# Surrogate-model predictions (not calculations)

ML-r2SCAN+rVV10 and HSE06 gives Cs₂PuO₂Cl₄ in C2/m, #12 an electronic permittivity of 2.8.
ML-r2SCAN+U predicts that Rb3KTc2O8 in P1 has a shear modulus of 11 GPa.
ML-r2SCAN+rVV10 gives a (001)-oriented Ga₄SiSb₂Te surface in I4̄2m, #121 (from the bulk band edges) an ionization potential of 4.6 eV.
ML-r2SCAN+rVV10 predicts that PbMg₈Cd₃S₁₂ in P1, #1 (remark: without LO-TO splitting) has a highest zone-center phonon of 364 cm-1.
ML-r2SCAN+rVV10 predicts that LaClF₂ in P2₁/m, #11 has a shear modulus of 33 GPa.
ML-r2SCAN+rVV10 gives BaSn₄Pd₂Rh in P2/m, #10 a shear modulus of 30 GPa.
ML-r2SCANh gives ZrTiCdMoAs8O24 in P-421m a formation energy of -1.7 eV/atom.
ML-r2SCAN with hybrid band edges predicts that amorphous B0.5Zr0.5O1.07N0.46 on GaN (remark: a learned potential made the glass; this method failed a lab check) has an electron barrier of 1.7 eV.